Predictions of a model fitted to DFT for materials that may not exist.

TiIr on top of InAlP₂(001) by ML-DFT-r2SCAN → interfacial energy 0.45 J/m²
PdSb on GaN(0001) by ML-DFT-r2SCAN → interfacial energy 1.52 J/m²
TaGe₂ on top of diamond(110) by ML-DFT-r2SCAN → interfacial energy 4.01 J/m²
Cr₃Ga on top of ZnSe(110) by ML-DFT-r2SCAN → interfacial energy 1.74 J/m²
VPd3 on InGaP2(110) by ML-DFT-r2SCAN → interfacial energy -0.03 J/m²
Be on InAlP2(001) by ML-DFT-r2SCAN → interfacial energy 1.43 J/m²
V₃Pt on top of AlSb(001) by ML-DFT-r2SCAN → interfacial energy 0.94 J/m²
Pd2Ge on Si(111), with segregated N by ML-DFT-r2SCAN → interfacial energy 0.15 J/m²
YAs on top of ZnTe(110) by ML-DFT-r2SCAN → interfacial energy 0.11 J/m²
TaCr₂ on top of β-Ga₂O₃(2̄01) by ML-DFT-r2SCAN → interfacial energy -1.02 J/m²
TiZn₃ on top of ZnTe(110) by ML-DFT-r2SCAN → interfacial energy 0.79 J/m²
RuB₂ on top of N-terminated diamond(110) by ML-DFT-r2SCAN → interfacial energy 5.07 J/m²
Hf₅Ge₃ on top of AlGaSb₂(001) by ML-DFT-r2SCAN → interfacial energy 0.66 J/m²
ScSi on top of ZnO(101̄0) by ML-DFT-r2SCAN → interfacial energy -3.08 J/m²
Mo₅Si₃ on top of c-BN(001) by ML-DFT-r2SCAN → interfacial energy 4.41 J/m²
FeAl on top of β-Ga₂O₃(001) by ML-DFT-r2SCAN → interfacial energy -1.61 J/m²
Cr₃Ge on top of ZnTe(110) by ML-DFT-r2SCAN → interfacial energy 1.86 J/m²
IrSn₂ on top of Si(110), with segregated Sc by ML-DFT-r2SCAN → interfacial energy 0.20 J/m²
CoSn2 on CdSe(000-1) by ML-DFT-r2SCAN → interfacial energy 0.37 J/m²
Hf₃Si₂ on top of GaN(0001) by ML-DFT-r2SCAN → interfacial energy -0.11 J/m²
MoSi₂ on top of GaP(110) by ML-DFT-r2SCAN → interfacial energy 1.83 J/m²
Ru₂P on top of Si(001), with segregated Sb by ML-DFT-r2SCAN → interfacial energy 0.26 J/m²
Be₅Au on top of CdTe(001) by ML-DFT-r2SCAN → interfacial energy 0.89 J/m²
YC₂ on top of Ge(110) by ML-DFT-r2SCAN → interfacial energy -0.06 J/m²
Pd3Pb on InP(001) by ML-DFT-r2SCAN → interfacial energy 0.11 J/m²
SrSi on top of GaAs(110) by ML-DFT-r2SCAN → interfacial energy -0.56 J/m²
RhSn2 on H-terminated diamond(110) by ML-DFT-r2SCAN → interfacial energy -0.11 J/m²
Tl on top of β-Ga₂O₃(100) by ML-DFT-r2SCAN → interfacial energy 0.87 J/m²
Zr₂Pd on top of AlAs(110) by ML-DFT-r2SCAN → interfacial energy 0.22 J/m²
Ti₂Ga on top of ZnO(101̄0) by ML-DFT-r2SCAN → interfacial energy -2.14 J/m²
TaPt₃ on top of GaN(0001) by ML-DFT-r2SCAN → interfacial energy 1.76 J/m²
ScSn2 on ZnO(000-1) by ML-DFT-r2SCAN → interfacial energy -3.29 J/m²